Estimates, from a fitted model

# ML-estimated average atomic volume [Å³ per atom]; ML-estimated coefficient of thermal expansion [10⁻⁶/K]; ML-estimated coefficient of thermal conductivity [W/(m K)]; ML-estimated bulk modulus [GPa]; ML-estimated melting temperature [K]
W₂Si₁₇: 15.15, 8.2, 18.3, 140, 1505
EuInNi3: 16.30, 14.0, 14.4, 100, 1311
PrGeRh: 20.5, 11.5, 7.1, 100, 1666
CsPt₂: 25.3, 17.7, 12.8, 74, 1413
NdAg₄Au₂ [#62]: 19.10, 16.0, 27.6, 100, 1284
Gd₆O₁₇Si₄: 12.59, 7.5, 2.93, 130, 2119
CoCd₁₃: 20.7, 26.0, 40.3, 59, 625
Mo₂Zn₃Ge₆: 16.36, 12.1, 10.9, 120, 1209